{"formula": "P63/mmc PtSb(10-11)/P4/nmm NaOH(001)", "xc": "ML-r2SCAN+rVV10 with HSE06 band edges", "remark": "this method failed a lab check", "n-type Schottky barrier [eV]": 2.77}
{"formula": "monoclinic CuInZrSe3(001) slab", "sg": "P21/m", "xc": "ML-r2SCAN", "γ_surf [J m-2]": 0.18}
{"formula": "orthorhombic Fr5Nb2Se4Cl9", "sg": "Immm", "case": "missing chlorine atom", "xc": "ML-HSE06", "remark": "further charges may be stable", "E(+1/0) - E_VBM [eV]": 0.74}
{"formula": "Pt(111) on Ti-ended Ti2GaC(0001) (211 MAX structure)", "xc": "ML-r2SCAN+rVV10", "remark": "this method failed a lab check", "work of separation [J m-2]": 6.15}
{"formula": "tetragonal Y2Ni2O5", "sg": "I4/mmm", "xc": "ML-HSE06, on the structure from r2SCAN+U", "high-frequency dielectric constant": 4.61}
{"formula": "orthorhombic BeAlBS4", "sg": "Cmm2", "xc": "ML-r2SCAN, quasi-harmonic to first order", "average linear CTE at 300 K (r2SCAN) [10⁻⁶/K]": 6.4}
{"formula": "P6422 TaSi2(10-10) on a C2/c GdNbO4(110) substrate, lattice match 2", "xc": "ML-r2SCAN+rVV10", "remark": "this method failed a lab check", "work of separation [J m-2]": 1.73}
{"formula": "Ag2BeSnS4", "sg": "I-42m", "case": "neutral S vacancy, S-rich", "xc": "ML-r2SCAN+rVV10", "formation enthalpy [eV]": 1.48}
{"formula": "I-42d ZnGeP2(110) on a Fm-3m NaCl(100) substrate, lattice match 2", "xc": "ML-r2SCAN+rVV10", "remark": "this method failed a lab check", "work of separation [J m-2]": 0.19}
{"formula": "interface between a-Nb0.7Zr0.3O2.01N0.22 and GaAs", "xc": "ML-r2SCAN with hybrid band edges", "remark": "a learned potential made the glass; this method failed a lab check", "CBO (Nb0.7Zr0.3O2.01N0.22 relative to GaAs) [eV]": 0.55}
{"formula": "(C3K5ON2)(NO3)", "sg": "Cc", "xc": "ML-r2SCAN+rVV10", "m_h* [m_0]": 20.0}
{"formula": "InGaP2(001)–LaTe interface", "xc": "ML-r2SCAN", "interfacial energy [J m-2]": -0.02}
{"formula": "Rh(001) on Nb-ended NbB2(0001) (aluminium diboride structure)", "xc": "ML-r2SCAN+rVV10", "remark": "this method failed a lab check", "work of separation [J m-2]": 6.34}
{"formula": "rhombohedral CaCS2", "sg": "R-3m", "case": "missing sulfur atom", "xc": "ML-HSE06", "remark": "further charges may be stable", "E(+1/0) - E_VBM [eV]": 1.55}
{"formula": "In0.1875Al0.75Ga0.0625As/ZnS interface, pseudomorphic on GaAs(001)", "xc": "ML-HSE06 + SOC", "remark": "this method failed a lab check", "ΔE_v (In0.1875Al0.75Ga0.0625As relative to ZnS) [eV]": 1.10}
{"formula": "CaBeS2", "sg": "Pna21", "case": "H on S's site, in the growth that favours it most", "xc": "ML-r2SCAN with HSE06 band edges", "remark": "further charges may be stable", "formation energy ΔE_f with the Fermi level at the center of the bandgap [eV]": 1.62}